compound & functional & remark & W$_{sep}$ [J m⁻²] \\
\hline
Fm$\bar{3}$m HoN(100)/F$\bar{4}$3m InP(110) junction & ML-r2SCAN+rVV10 & this method failed a lab check & 0.69 \\
Fm$\bar{3}$m Mg$_{2}$Sn(111)/P6$_{3}$mc BeO(10$\bar{1}$0) junction & ML-r2SCAN+rVV10 & this method failed a lab check & 0.58 \\